Surrogate-model predictions

Pm-3m TmIn3(100) on I-42m V3S(110) / surrogate r2SCAN+rVV10 / work of separation W_sep: 2.4 J/m^2
Fd-3m LaRu2(100) on Pnma NaMgF3(101) / surrogate r2SCAN+rVV10 (remark: this method failed a lab check: work of separation) / work of separation W_sep: 0.9 J/m^2